Estimated by a model fitted to DFT

BaPd (010) deposited on Ni3S2 (10-11) was studied in ML-r2SCAN+rVV10, where its work of separation per unit area equals 1.36 J m⁻².